Properties predicted by machine learning for materials that may not exist:

ML-r2SCAN run on Ba2GaMn6Ni5P4 [#36] finished: formation energy = -0.60 eV atom⁻¹
ML-r2SCAN run on ScHfVSiO8 [I-4m2] finished: estimated band gap Eg = 2.58 eV